Surrogate-model predictions for possibly hypothetical materials:

With ML-r²SCAN, we obtain for the (116) surface plane of CuGa2AsS2 (I-4m2) an ionization energy of 5.13 eV.

Calculations on the In0.0625Al0.1875Ga0.75As0.1875Sb0.8125/In0.8125Ga0.1875As0.5Sb0.5 heterojunction grown on GaSb(001) with ML-HSE06 + spin-orbit coupling (remark: this method failed a lab check) yield a hole barrier from the first layer into the second of 0.03 eV.

Calculations on CsNbTe3 (C2221) with ML-r2SCAN+rVV10 yield a bulk modulus of 20.1 GPa.

With ML-r2SCAN with HSE06's shift, we obtain for amorphous Ta50Si26Al13Zr11 oxide (remark: a learned potential made the glass; this method failed a lab check) an estimated Tauc gap of 4.96 eV.